Compound & Symmetry & System & Method & Remark & Result \\
\hline
orthorhombic CoZrB$_2$ & Pmc2$_1$ & - & ML-r²SCAN & - & density of states at the Fermi level 0.362 per eV per atom \\
a-SnO$_2$–WO$_3$–ZnO (40 mol% SnO$_2$, 33 mol% WO$_3$, 27 mol% ZnO) & - & - & ML-r2SCAN+rVV10 & a learned potential made the glass & average bond length 1.974 Å \\
tetragonal AuPd$_4$Mg$_5$ & P4/mmm & - & ML-r²SCAN & - & θ$_D$ 256 K \\
orthorhombic TiCu$_3$O$_2$S$_2$ & Cmm2 & - & ML-r²SCAN & - & elastic tensor component C$_{33}$ 104 GPa \\
orthorhombic V$_3$LaO$_6$ & Pmc2$_1$ & at a temperature of 300 K & ML-r2SCAN+U & - & coherence contribution to lattice thermal conductivity in percent 6.9 \\
orthorhombic ZrY$_2$S$_5$ & Pnma & - & ML-r2SCAN shifted to the HSE06 gap & - & c-axis refractive index at 589 nm 3.03 \\
ScCr3Pb3O13 & I41/amd & - & ML-r²SCAN & - & phonon free energy F$_{ph}$(200 K) 47.1 meV/atom \\
orthorhombic MnAu$_3$Sr$_2$ & Fmmm & - & ML-r²SCAN & - & width of the hyperbolic frequency range 0.000 eV \\